These calculated values have been blurred a little, so none is exact

With approximate HSE06, we obtain for Ni_i in charge state 0 in HfO2 (monoclinic) an energy barrier for diffusion (excluding formation) (within the (1 0 0) plane) of 1.32 eV.

Calculations on the 1NN complex of a single Cl atom replacing O with a single La atom replacing Al in α-Al2O3 with approximate HSE06 yield a binding energy (positive if they attract) (Cl_O(+1) + La_Al(+1) → Cl_O–La_Al(+2)) of 0.9 eV.

With approximate HSE06, we obtain for the first-neighbour pair formed by Al substituting for Ti and the Y_Ti substitutional defect in anatase TiO2 (remark: the host may rearrange around Al_Ti–Y_Ti(+1); a lower state of Al_Ti–Y_Ti(+1) may be missing; the host may rearrange around Al_Ti(+1); the host may rearrange around Y_Ti(+1)) a binding energy for E_F pinned at the host's own trapped hole's level of 0.85 eV.

Calculations on a complex of an empty Si lattice site and a single Sc atom replacing Si at nearest-neighbour separation in 4H-SiC with approximate HSE06 (remark: Sc_Si–v_Si(-4) may not be converged; Sc_Si–v_Si can rearrange into a lower defect; v_Si can rearrange into a lower defect) yield a binding energy (positive if they attract) (Sc_Si(-1) + v_Si(-3) → Sc_Si–v_Si(-4)) of -1 eV.

With approximate r2SCAN, we obtain for K migration by the interstitial mechanism in ZnS in F-43m (zinc-blende, charge +1) (remark: The lowest form's or the saddle's largest moves, in the smaller cell and then in HSE06, add up to over 0.8 Å, so HSE06's value is less sure) a migration barrier (in all three dimensions) of 0.17 eV.

With approximate HSE06, we obtain for N on O's site next to Ti on Hf's site in HfZrO4 in Pc (an ordered alloy) a -1/-2 charge-state transition energy above the VBM of 3.7 eV.

Calculations on Pd on interstitial sites carrying total charge 0 in BN in P63/mmc (hexagonal) with approximate HSE06 yield a migration barrier (within the (0 0 1) plane) of 0.22 eV.